formula & space group & theory & ionization energy [eV] \\
\hline
La1 Lu1 O6 Sc2(1 0 0) & Pmc2₁ & ML-r²SCAN & 5.53 \\
O7 Ta2 V1(1 1 0) & Pnma & ML-r²SCAN & 5.75 \\